These calculated values have been blurred a little, so none is exact.

The approximate r2SCAN+rVV10 with HSE06 band edges functional places the band offset CBM(In₂Se₃-tet) − CBM(ZrNI) for In2Se3-tet on ZrNI at about 0.81 eV.
In approximate r2SCAN+rVV10 with HSE06 band edges, the band offset CBM(BiTeCl) − CBM(phosphorene) associated with monolayer BiTeCl stacked on monolayer phosphorene (remark: unreliable, as it has next to no gap) is about -1.4 eV.
In the case of monolayer WTeS stacked on monolayer HgI₂, the band offset CBM(WTeS) − CBM(HgI₂) from approximate r2SCAN+rVV10 with HSE06 band edges is about -0.32 eV.
Modelling monolayer SnSe₂ stacked on monolayer MoSeTe (remark: unreliable, as it has next to no gap) with approximate r2SCAN+rVV10 with HSE06 band edges, one finds that the band offset CBM(SnSe₂) − CBM(MoSeTe) is -1.4 eV.
Based on approximate r2SCAN+rVV10 with HSE06 band edges, the band offset CBM(PtSe₂) − CBM(Mo₀.₂₅W₀.₇₅S₂) for monolayer PtSe₂ stacked on monolayer W₀.₇₅Mo₀.₂₅S₂ is estimated at about -0.03 eV.
We report the approximate r2SCAN+rVV10 with HSE06 band edges band offset CBM(Mo₀.₅W₀.₅S₂) − CBM(ZrSe₂) for monolayer W₀.₅Mo₀.₅S₂ stacked on monolayer ZrSe₂ as about 0.77 eV.
Approximate r2SCAN+rVV10 with HSE06 band edges predicts the band offset CBM(MoSTe) − CBM(WSeTe) for monolayer MoSTe stacked on monolayer WSeTe to be about -0.71 eV.
Approximate r2SCAN+rVV10 with HSE06 band edges | monolayer SrFI stacked on monolayer SnS | band offset CBM(SrFI) − CBM(SnS) | about 1.01 eV
The approximate r2SCAN+rVV10 with HSE06 band edges band offset CBM(WTe₂) − CBM(Mo₀.₂₅W₀.₇₅Se₂) for monolayer WTe₂ stacked on monolayer W₀.₇₅Mo₀.₂₅Se₂ is 0.03 eV.
Applied to ZrS3 on ZrNCl, approximate r2SCAN+rVV10 with HSE06 band edges gives the band offset CBM(ZrS₃) − CBM(ZrNCl) as -0.24 eV.
The value we adopt for the approximate r2SCAN+rVV10 with HSE06 band edges band offset CBM(WTeSe) − CBM(MoSeS) of monolayer WTeSe stacked on monolayer MoSeS is 0.86 eV.
System: monolayer BN stacked on monolayer MoS₂; functional: approximate r2SCAN+rVV10 with HSE06 band edges; band offset CBM(BN) − CBM(MoS₂): about 2.98 eV.
In the approximate r2SCAN+rVV10 with HSE06 band edges description of Mo0.25W0.75Te2 on MoSTe, the band offset CBM(Mo₀.₂₅W₀.₇₅Te₂) − CBM(MoSTe) is about -0.53 eV.
Method: approximate r2SCAN+rVV10 with HSE06 band edges; property: band offset CBM(SnS) − CBM(GaTe); structure: monolayer SnS stacked on monolayer GaTe; value: about 0.2 eV.
For the band offset CBM(LaOCl) − CBM(PbBi₂Te₄) for monolayer LaOCl stacked on monolayer PbBi₂Te₄, the approximate r2SCAN+rVV10 with HSE06 band edges value is 2.5 eV.
